{"compound": "Pmmn Ag3Sn(100) on P42/mnm NiF2(110)", "method": "ML-r2SCAN+rVV10 with HSE06 band edges", "remark": "this method failed a lab check", "barrier height ΦBn [eV]": 2.42}
{"compound": "NbN(100) (Fm-3m) deposited on CaF2(111) (Fm-3m)", "method": "ML-r2SCAN+rVV10 with HSE06 band edges", "remark": "this method failed a lab check", "barrier height ΦBn [eV]": 2.16}
{"compound": "P63/mmc C(0001) on I41/amd NbBO4(100)", "method": "ML-r2SCAN+rVV10 with HSE06 band edges", "remark": "this method failed a lab check", "barrier height ΦBn [eV]": 0.43}
{"compound": "Mo2N(100) (I41/amd) deposited on HfS2(0001) (P-3m1)", "method": "ML-r2SCAN+rVV10 with HSE06 band edges", "remark": "this method failed a lab check", "barrier height ΦBn [eV]": 0.26}